ML-r²SCAN predicts that AcAgCr$_{2}$O$_{8}$ (space group P-3m1, trigonal) has a spacing of the two lowest conduction bands in the spin channel of the CBM of 0.0 eV.
ML-r²SCAN gives Sr$_{2}$MgIrO$_{6}$ (space group Fm-3m, cubic) a spacing of the two lowest conduction bands in the spin channel of the CBM of 0.6 eV.
ML-r2SCAN+U predicts that Mn$_{3}$TeO$_{6}$ (space group R3, rhombohedral) has a spacing of the two lowest conduction bands in the spin channel of the CBM of 1.9 eV.
ML-r2SCAN+rVV10 gives KNa$_{2}$U$_{3}$H$_{6}$I$_{16}$Br$_{8}$ (space group P4/mmm, tetragonal) a spacing of the two lowest conduction bands in the spin channel of the CBM of 0.0 eV.
ML-r2SCAN+U gives GaCrO$_{3}$ (space group P2$_{1}$3, cubic) a spacing of the two lowest conduction bands in the spin channel of the CBM of 0.0 eV.
ML-r2SCAN+rVV10 gives Rb$_{2}$U$_{2}$SnP$_{6}$ (space group C2/m, monoclinic) a spacing of the two lowest conduction bands in the spin channel of the CBM of 0.0 eV.
ML-r2SCAN+U gives Co2CrV3(AsO4)6 (space group C2/c) a spacing of the two lowest conduction bands in the spin channel of the CBM of 0.0 eV.
ML-r2SCAN+rVV10 predicts that Tl4CeAc3S8 (space group R-3m) has a spacing of the two lowest conduction bands in the spin channel of the CBM of 0.0 eV.
ML-r2SCAN+U predicts that TlGe$_{2}$V$_{3}$Si$_{9}$ (space group P2$_{1}$/m, monoclinic) has a spacing of the two lowest conduction bands in the spin channel of the CBM of 0.1 eV.
ML-r2SCAN+U+rVV10 predicts that K$_{2}$MoBr$_{4}$F$_{2}$ (space group C2/m, monoclinic) has a spacing of the two lowest conduction bands in the spin channel of the CBM of 1.2 eV.
ML-r2SCAN+U gives Ge$_{24}$Mo$_{7}$WO$_{48}$ (space group P-1, triclinic) a spacing of the two lowest conduction bands in the spin channel of the CBM of 0.0 eV.
ML-r2SCAN+U predicts that NiFe$_{3}$V$_{2}$(AsO$_{4}$)$_{6}$ (space group R3m, rhombohedral) has a spacing of the two lowest conduction bands in the spin channel of the CBM of 0.0 eV.
ML-r2SCAN+rVV10 gives Na$_{2}$CeSbTe$_{4}$ (space group P2/m, monoclinic) a spacing of the two lowest conduction bands in the spin channel of the CBM of 0.1 eV.
ML-r2SCAN+U predicts that Sr2VF7 (space group P21/c) has a spacing of the two lowest conduction bands in the spin channel of the CBM of 0.0 eV.
ML-r²SCAN gives Ba2Cu(SeO3)3 (space group P-1) a spacing of the two lowest conduction bands in the spin channel of the CBM of 1.3 eV.
ML-r2SCAN+U+rVV10 predicts that Rb$_{2}$Fe$_{3}$PBr$_{5}$O$_{5}$ (space group Pmn2$_{1}$, orthorhombic) has a spacing of the two lowest conduction bands in the spin channel of the CBM of 0.0 eV.
ML-r²SCAN gives K4EuNp2PaO12 (space group Fdd2) a spacing of the two lowest conduction bands in the spin channel of the CBM of 0.0 eV.
ML-r²SCAN gives KCu(SO$_{4}$)$_{2}$ (space group P2$_{1}$2$_{1}$2, orthorhombic) a spacing of the two lowest conduction bands in the spin channel of the CBM of 0.0 eV.
ML-r²SCAN gives BaMg$_{3}$Cu$_{8}$(BO$_{3}$)$_{8}$ (space group P222, orthorhombic) a spacing of the two lowest conduction bands in the spin channel of the CBM of 0.0 eV.
ML-r2SCAN+U gives K$_{16}$La$_{6}$Mn$_{3}$O$_{20}$ (space group C2, monoclinic) a spacing of the two lowest conduction bands in the spin channel of the CBM of 0.7 eV.
ML-r2SCAN+U+rVV10 gives CeThIBr$_{6}$Cl (space group P-42m, tetragonal) a spacing of the two lowest conduction bands in the spin channel of the CBM of 0.0 eV.
ML-r2SCAN+U gives MgMn$_{8}$Te$_{10}$O$_{30}$ (space group P1, triclinic) a spacing of the two lowest conduction bands in the spin channel of the CBM of 0.2 eV.
ML-r²SCAN predicts that K$_{4}$Sr$_{3}$Pu$_{4}$CdO$_{16}$ (space group P1, triclinic) has a spacing of the two lowest conduction bands in the spin channel of the CBM of 0.1 eV.
ML-r2SCAN+U gives Ba$_{2}$Sc$_{2}$Ce$_{4}$S$_{11}$ (space group Cmmm, orthorhombic) a spacing of the two lowest conduction bands in the spin channel of the CBM of 0.1 eV.
ML-r2SCAN+U gives Mn3Cr2Ta(PO4)6 (space group P1) a spacing of the two lowest conduction bands in the spin channel of the CBM of 0.2 eV.
ML-r2SCAN+U gives WCoF6 (space group P-1) a spacing of the two lowest conduction bands in the spin channel of the CBM of 0.4 eV.
ML-r2SCAN+U+rVV10 gives FrMnPuCl$_{6}$ (space group P-31c, trigonal) a spacing of the two lowest conduction bands in the spin channel of the CBM of 0.0 eV.
ML-r2SCAN+rVV10 gives C$_{20}$H$_{32}$NiN$_{6}$O$_{12}$ (space group P-1, triclinic) a spacing of the two lowest conduction bands in the spin channel of the CBM of 0.2 eV.
ML-r²SCAN gives triclinic Ce3Dy2ErLi6Te12 (space group P1) a spacing of the two lowest conduction bands in the spin channel of the CBM of 0.0 eV.
ML-r2SCAN+rVV10 gives FeSI (space group Pbca, orthorhombic) a spacing of the two lowest conduction bands in the spin channel of the CBM of 0.0 eV.
ML-r2SCAN+rVV10 gives As$_{10}$H$_{8}$MnO$_{6}$ (space group C2/c, monoclinic) a spacing of the two lowest conduction bands in the spin channel of the CBM of 0.0 eV.
ML-r2SCAN+rVV10 gives MgMnIn$_{4}$S$_{8}$ (space group P-4, tetragonal) a spacing of the two lowest conduction bands in the spin channel of the CBM of 0.7 eV.